Machine-learning estimates, not calculations

1. zircon-type hafnium silicate, phosphorus–vacancy pair moving on the oxygen sublattice, charge state +1: ML-r²SCAN migration barrier 2.65 eV
2. ordered Hf0.5Zr0.5O2 (Pc), magnesium–aluminum complex (Mg_Zr–Al_Hf), an ordered alloy: ML-HSE (remark: shallow levels aren't counted) (-3/-1) transition level above the valence band 1.68 eV